Values estimated by a neural network for possibly hypothetical materials

ML-r2SCAN with HSE06's shift run on amorphous Hf–Se–S (19 at.% Hf, 20 at.% Se and 61 at.% S) (remark: a learned potential made the glass; this method failed a lab check) finished: estimated E_Tauc = 2.06 eV